Predictions of a model fitted to DFT for known or invented materials (not simulated directly):

We ran ML-r2SCAN+rVV10 on a-GaAsTe (atomic ratio Ga:As:Te = 36:43:21) (remark: a learned potential made the glass) and found that its Young's modulus is 45 GPa.
We ran ML-r2SCAN on BiPtYb3 (space group P21/m) and found that its bulk modulus is 48 GPa.
We ran an ML model of a dielectric-dependent hybrid + SOC on AgNbO3/LaScO3 on Ba0.5Ca0.5TiO3(001) (remark: this method failed a lab check) and found that its hole barrier from the first layer into the second is 0.8 eV.
When the (110) surface of KGdC2O6 (space group Pmc21) is calculated with ML-r2SCAN, the ionization potential is 5.4 eV.
When the (114) surface of Zr12Sc2Al4N3 (space group I4mm) is calculated with an ML model of the study of adsorption in HSE06 (starting from r2SCAN's structures), the adsorption energy of H2O by HSE06 is -1.2 eV.
When K2SeS2O6 (space group P21/c) is calculated with ML-HSE06, the estimated band gap is 4.5 eV.
When the (110) surface of La2GeS (space group I41/amd) is calculated with ML-r2SCAN, the surface energy is 0.8 J/m².
We ran ML-r2SCAN on Ac2HPO2 (space group Pbcm) and found that its formation energy is -2.5 eV per atom.
We ran ML-r2SCAN on a Cr3Nb/a-HfSiO4 gate stack (remark: a learned potential made the glass) and found that its unrelaxed work of separation is 1.9 J/m².
We ran ML-r2SCAN on Te5ZrAg4 (space group R3m) and found that its formation energy is -0.3 eV per atom.
When an O(i) center in CaSi2O5 (space group C2/c) is calculated with ML-HSE06 (remark: further charges may be stable), the transition level above valence band (+1/0) is 1.1 eV.
We ran ML-r2SCAN on Ba3Cu3SiGe2 (space group P213) and found that its formation energy is -0.4 eV per atom.
We ran ML-r2SCAN on Cu2MgAl (space group Fm-3m) and found that its plasma frequency is 8.1 eV.
We ran ML-RPBE on the (010) surface of BeBaNH3 (space group Pnma) and found that its adsorption energy of CO by RPBE is -0.3 eV.
We ran ML-r2SCAN+U on Ca4HgO5 (space group Immm) (for T = 300 K) and found that its isotopically pure lattice thermal conductivity is 5 W/(m K).
We ran ML-r2SCAN+rVV10 on Ta2CrTe2Se4 (space group Pc) and found that its formation energy is -0.7 eV per atom.